Machine-learning estimates, not calculations

the V₈N(100)/MnAl(001) interface was studied in ML-predicted r2SCAN+rVV10, where its work of separation equals 4.73 J/m². the Co(0001)/LaInO₃(001) interface was studied in ML-predicted r2SCAN+rVV10 (remark: this method failed a lab check: a work of adhesion's change between two substrates), where its work of separation equals 1.81 J/m². P-62m Pd2Ge(10-10) on Fm-3m RbBr(110) was studied in ML-predicted r2SCAN+rVV10 (remark: this method failed a lab check: work of separation), where its work of separation equals 0.57 J/m². the Lu(101̄0)/Bi₂Te₃(0001) interface was studied in ML-predicted r2SCAN+rVV10 (remark: this method failed a lab check: work of separation), where its work of separation equals 2.33 J/m². Within ML-predicted r2SCAN+rVV10, the HfH₂(101)/SnF₄(001) interface (remark: this method failed a lab check: work of separation) is found to have a work of separation of 2.15 J/m². Within ML-predicted r2SCAN+rVV10, Cc Cu2SnS3(010) on P21/c Sr2B2O5(001) is found to have a work of separation of 1.05 J/m². Within ML-predicted r2SCAN+rVV10, the FeNi₃(110)/NbTe₄(100) interface is found to have a work of separation of 2 J/m². the Mo₂B(211)/HfIr₃(100) interface was studied in ML-predicted r2SCAN+rVV10, where its work of separation equals 5.7 J/m².